Machine-learning estimates (not first-principles results)

Q: What does ML-r2SCAN+rVV10 give for BH glass (atomic ratio B:H = 51:49, density 1.910 g/cm³) (remark: a learned potential made the glass)?
A: The modulus of elasticity in tension is 174 GPa.

Q: What does ML-r2SCAN+rVV10 give for amorphous B51As49 oxide (remark: a learned potential made the glass)?
A: The modulus of elasticity in tension is 38.0 GPa.

Task: estimate the ML-r2SCAN+rVV10 result for Al0.86Sr0.14O1.43 glass (remark: a learned potential made the glass).
Answer: modulus of elasticity in tension 124 GPa

Task: estimate the ML-r2SCAN+rVV10 result for Si0.54P0.21Na0.19Al0.06O1.79 glass (remark: a learned potential made the glass).
Answer: modulus of elasticity in tension 51.7 GPa